Neural-network predictions for possibly hypothetical materials (not simulated directly).

Au2ZnO4(100) surface in Fd-3m by ML-RPBE → HCOO adsorption energy (RPBE) -0.41 eV
Y2Mg2Sn2Te in R-3m, (01-15) surface by ML-RPBE → hydrogen adsorption energy calculated with the RPBE functional 0.20 eV
Pr2WC2(112) surface in P4_2/mnm by ML-RPBE → fluorine adsorption energy calculated with the RPBE functional -2.79 eV
YAu2Al2(110) surface in I4/mmm by ML-RPBE → CO adsorption energy (RPBE) -0.72 eV
Zn16TiW7O32(100) surface in C2 by an ML model of the study of adsorption in HSE06+D4 (starting from r2SCAN's structures) → CO adsorption energy (HSE06+D4) -0.44 eV
Zr5B6(100) surface in Cmmm by ML-BEEF-vdW, on RPBE's structures → BEEF-vdW adsorption energy of OH -2.22 eV
NbCrGaAs(10-10) surface in P-6m2 by ML-RPBE → CO adsorption energy (RPBE) -1.35 eV
La8Fe9Ir3Pd12(151) surface in Cmmm by ML-RPBE → oxygen adsorption energy calculated with the RPBE functional -1.74 eV
Mo2AuN(10-11) surface in R-3m by an ML model of the study of adsorption in HSE06 (starting from r2SCAN's structures) → HSE06 adsorption energy of H -0.81 eV
Hf6Co6Cu4Pd(105) surface in I4/mmm by an ML model of the study of adsorption in HSE06+D4 (starting from r2SCAN's structures) → H2O adsorption energy (HSE06+D4) -1.12 eV
CaMgAu6(111) surface in P4/mmm by an ML model of the study of adsorption in HSE06 (starting from r2SCAN+rVV10's structures) → HSE06 adsorption energy of O 1.15 eV
SrC2 in C2/c, (311) surface by ML-RPBE → hydrogen adsorption energy calculated with the RPBE functional 0.32 eV
TiNbInC(10-11) surface in P-6m2 by ML-RPBE → hydrogen adsorption energy calculated with the RPBE functional -0.85 eV
TeSi2(110) surface in Fm-3m by an ML model of the study of adsorption in HSE06+D4 (starting from r2SCAN+rVV10's structures) → ΔE_ads of O (HSE06-D4) -0.99 eV
Cu2MgSnTe4(100) surface in I-42m by ML-RPBE → oxygen adsorption energy calculated with the RPBE functional 0.82 eV
ScMgZnIn in Pmmm, (010) surface by ML-r2SCAN meta-GGA → r²SCAN adsorption energy of H -0.56 eV
Ba5CdAl5(010) surface in Pnnm by ML-RPBE → carbon adsorption energy calculated with the RPBE functional 2.68 eV
aluminum monoxide(110) surface in Imm2 by an ML model of the study of adsorption in HSE06+D4 (starting from r2SCAN's structures) → ΔE_ads of F (HSE06-D4) -1.68 eV
Ba2LaMoO6 in P-1, (100) surface by ML-RPBE → hydrogen adsorption energy calculated with the RPBE functional -0.21 eV
Cs2KZrOF5(100) surface in I4mm by an ML model of the study of adsorption in HSE06 (starting from r2SCAN's structures) → energy of adsorption of CO from the Heyd–Scuseria–Ernzerhof (HSE06) functional -0.21 eV
Y4Rh9Ga5(110) surface in Pmc2_1 by ML-RPBE → carbon adsorption energy calculated with the RPBE functional 1.79 eV
ScCuGe(010) surface in Imm2 by ML-RPBE → hydrogen adsorption energy calculated with the RPBE functional -0.57 eV
Ti5Zn11Co6Ni2Ir4(101) surface in Imm2 by ML-RPBE → nitrogen adsorption energy calculated with the RPBE functional -0.79 eV
Nb3Al2V3O18(100) surface in C2/m by ML-RPBE → CH3 adsorption energy (RPBE) 0.63 eV